# A fitted model's guesses

Calculations on Co2UO6 in P-31m with ML-r²SCAN yield a cohesive energy Ec of 5.73 eV atom⁻¹. Calculations on CuIrTiZn in F-43m with ML-r²SCAN yield a Young's modulus of elasticity of 123 GPa. With ML-r²SCAN, we obtain for GaPtZn6 in P-1 a dip reflectance of 64.1 %. Calculations on CsH2PO4 in P21 with ML-r²SCAN yield an Eg (r2SCAN, no SOC) of 5.96 eV. With ML-r²SCAN, we obtain for B3Zr5 in I4/mcm a square root of the mean-square Fermi velocity of 2.56 ×10⁵ m/s. Calculations on the (101) Ba2InS5Sb surface in Pnma with ML-r2SCAN+rVV10 yield a filled surface-state position with respect to the VB maximum of 0.227 eV. With ML-r²SCAN, we obtain for AlLa2Rh5Si2 in P4/mbm a ρλ product along the least favorable axis of 48.3 ×10⁻¹⁶ Ω m². Calculations on LiTaTeO6 in R3 with ML-r2SCAN+SOC yield a VB spin splitting of 4.44 meV.